gallium silicide Ga8Si (I4/mmm, #139), V_Ga[0] defect, μ_Ga at the Ga-rich limit | ML-r2SCAN meta-GGA | ΔE_f: -0.18 eV
Ge (germanium) (P63/mmc, #194), isolated Y impurity | ML-r²SCAN+rVV10 | solution energy referenced to the solute's elemental chemical potential: 0.36 eV